Surrogate-model predictions for known or invented materials

ML-r2SCAN meta-GGA gives Ta3W on amorphous HfO2 with 4.5 O/nm² between them (remark: a learned potential made the glass; this method failed a lab check) an effective metal work function of 3.95 eV. ML-r²SCAN+rVV10 gives BaPuCu<sub>2</sub>PbS<sub>5</sub> (space group No. 12) a hole mass of 1.45 m0. ML-r²SCAN+rVV10 with HSE06 band edges gives Pt(111) on BeO(10−10) (wurtzite structure) a Schottky barrier to the conduction band of 6.16 eV. ML-r²SCAN with HSE06 band edges gives a Nb<sub>In</sub> center in wolframite InNbO<sub>4</sub> (in the growth that favours it most) (remark: further charges may be stable) a defect formation energy at mid-gap of -1.85 eV. ML-r2SCAN meta-GGA predicts that Cu2(AsS4)Cl (space group P21/m) has an electron band mass of 1.40 m0. ML-r²SCAN+rVV10 gives a film of SrTl(111) [Pm-3m] on Si(110) [Fd-3m] (remark: this method failed a lab check) a work of separation W<sub>sep</sub> of 1.84 J/m^2. ML-r²SCAN+rVV10 gives C<sub>6</sub>H<sub>11</sub>O<sub>5</sub>N (space group No. 1) an E<sub>f</sub> of -0.59 eV atom⁻¹. ML-r²SCAN+U+rVV10 predicts that Na<sub>2</sub>Mn<sub>2</sub>(C<sub>2</sub>O<sub>4</sub>)(SO<sub>3</sub>)<sub>2</sub>·2H<sub>2</sub>O (space group No. 15) has an electron band mass of 12.8 m0. ML-r2SCAN meta-GGA gives a Sc<sub>2</sub>B<sub>3</sub>N<sub>5</sub>(101) slab (space group No. 14) an ionization potential of 5.06 eV. ML-r2SCAN meta-GGA predicts that LaCu<sub>2</sub>Al (space group No. 123) has a shear modulus μ of 28.6 GPa. ML-r2SCAN meta-GGA predicts that an Y<sub>2</sub>Au<sub>5</sub>F<sub>21</sub>(111) slab (space group No. 13) (from the bulk band edges) has an ionization potential of 9.24 eV. ML-r2SCAN meta-GGA gives CeLiAl (space group P-62m) an intrinsic resistivity at 300 K of 112 micro-ohm cm.